Machine-learning estimates, not calculations

ML-estimated r2SCAN+rVV10 run on FeNi₃ (100) [Pm3̄m]/NaCl (100) [Fm3̄m] stack (remark: this method failed a lab check: work of separation) finished: work of separation = 0.43 J/m²
ML-estimated r2SCAN+rVV10 run on Er (101̄0) [P6₃/mmc]/TiAl (001) [P4/mmm] stack finished: work of separation = 3.14 J/m²
ML-estimated r2SCAN+rVV10 run on PtIn₂ (111) [Fm3̄m]/Hf₃AlN (001) [Cmcm] stack finished: work of separation = 2.21 J/m²
ML-estimated r2SCAN+rVV10 run on W₂C (101) [Pbcn]/Mo₃Si (111) [Pm3̄n] stack finished: work of separation = 5.3 J/m²
ML-estimated r2SCAN+rVV10 run on YAg (110) [Pm3̄m]/Rh₂S₃ (010) [Pbcn] stack (remark: this method failed a lab check: work of separation) finished: work of separation = 3.24 J/m²
ML-estimated r2SCAN+rVV10 run on Pb (001)/Sr-terminated SrHfO₃ (010) interface (remark: this method failed a lab check: a work of adhesion's change between two substrates) finished: work of separation = 0.6 J/m²
ML-estimated r2SCAN+rVV10 run on TiO₂ (101) [I4₁/amd]/ZnGa₂O₄ (111) [Fd3̄m] stack finished: work of separation = 1.43 J/m²
ML-estimated r2SCAN+rVV10 run on Pd (111)/MoC (101̄1) interface (remark: this method has passed no lab check, and failed one on pairs that react) finished: work of separation = 4.09 J/m²